Rough figures, taken from calculations and perturbed at random

Formula	Space group	Case	Functional	Remark	Result
cubic BN	-	Be on B's site next to a vacancy of B	approximate HSE06	Be_B–v_B can rearrange into a lower defect	binding energy in the neutral charge state 1.17 eV
bromellite (BeO)	-	single F atom replacing O as a nearest neighbour of the B-on-Be substitution	approximate HSE06	B_Be–F_O(-3) can rearrange into a lower defect; B_Be–F_O can rearrange into a lower defect	energy of the -2/-3 transition above the valence band top 7.95 eV
wurtzite GaN	-	single Ge atom replacing Ga as a nearest neighbour of the In-on-Ga substitution	approximate HSE06	-	binding energy of the +1 complex 0.07 eV
β-Si3N4	-	interstitial H in the first coordination shell of an empty Si lattice site	approximate HSE06	the host may rearrange around v_Si–H_i(+1); the host may rearrange around v_Si–H_i(0)	+1/0 ionization level above the VBM 0.16 eV
Hf0.5Zr0.5O2 in hafnia's polar orthorhombic form, with Hf and Zr in alternate (001) planes	-	Al_Hf-Ta_Hf pair	approximate HSE06	the host may rearrange around Al_Hf–Ta_Hf(+2); the host may rearrange around Al_Hf(+1)	energy gain upon Al_Hf(+1) + Ta_Hf(+1) → Al_Hf–Ta_Hf(+2) 0.07 eV
corundum alumina	No. 167	vanadium interstitial migration, 2+ charge state, unpaired electrons: 3	approximate r²SCAN	-	migration barrier (along [0 0 1]) 3.59 eV
4H-carborundum	-	vanadium substitutional on Si adjacent to a Cl substitutional on C	approximate HSE	Cl_C–vanadium_Si(+4) may not be converged; at or just beyond a band edge in HSE06	(+4/+3) level relative to the valence band maximum -0.26 eV
C-type Y2O3	-	Zr in place of one Y atom beside a Zr_Y substitution	approximate HSE06	-	0/-1 ionization level above the VBM 5.94 eV
SnO2	-	S_i, q = +2, rutile	approximate HSE06	-	kinetic barrier to long-range diffusion (along [0 0 1]) 1.73 eV
monoclinic HfO2	-	hafnium vacancy	approximate HSE06	the host may rearrange around v_Hf(-1); v_Hf(-4) may not be converged	thermodynamic -1/-4 level above the valence band 2.01 eV
InGaZnO4	P2/m	complex of the O monovacancy and the Ga vacancy at nearest-neighbour separation, an ordered alloy	approximate HSE06	the host may rearrange around v_Ga–v_O(+2); a lower state of v_Ga–v_O(+2) may be missing; the host may rearrange around v_Ga(0); v_Ga can rearrange into a lower defect	complex binding energy, v_Ga(0) + v_O(+2) → v_Ga–v_O(+2) 1.44 eV
monoclinic ZrO2	-	Hf_Zr-La_Zr complex	approximate HSE06	-	reaction energy gain for Hf_Zr(0) + La_Zr(-1) → Hf_Zr–La_Zr(-1) -0.18 eV
rhombohedral LaAlO3	-	nearest-neighbour configuration of a vacancy on the O sublattice and Ca at a site normally held by La	approximate HSE06	-	thermodynamic charge transition level (+1/0) from the valence band 3.66 eV
α-quartz SiO2	-	Al substituting for Si paired with a Ga atom occupying a Si site	approximate HSE06	-	ε(0/-1) above the valence band maximum 1 eV
GaAs	F-43m	Ge(i) with charge +2, zinc-blende	approximate r2SCAN	-	diffusion barrier (in all three dimensions) 1.04 eV
tetragonal SnO	-	Ga in place of one Sn atom paired with a Ga atom occupying a Sn site	approximate HSE06	-	binding energy (positive if they attract) (Ga_Sn(-1) + Ga_Sn(-1) → Ga_Sn–Ga_Sn(-2)) -0.7 eV
wurtzite AlN	-	Ga_Al-Ga_Al pair	approximate HSE06	-	equilibrium binding energy at the conduction band's bottom 0.07 eV
zinc-blende SiGe	F-43m	extra F atom between lattice sites adjacent to Sb occupying one Si site, an ordered alloy	approximate HSE06	F_i(+1) can rearrange into a lower defect; F_i can rearrange into a lower defect	binding energy (positive if they attract) (Fermi level at the valence band's top) -0.48 eV
silicon	-	Ni interstitial adjacent to the Sb-on-Si substitution	approximate HSE06	-	binding energy (positive if they attract) (between neutral defects) -0.04 eV
CuAu-I ordered InGaAs2	-	C_As-Zn_Ga pair, an ordered alloy	approximate HSE06	at or just beyond a band edge in HSE06	(-1/-2) level measured from the valence band maximum 0.07 eV
monoclinic Ga2O3	-	nearest-neighbor pair of an iron atom occupying a gallium site and beryllium on the gallium site	approximate HSE06	-	charge-neutral pair binding energy -0.39 eV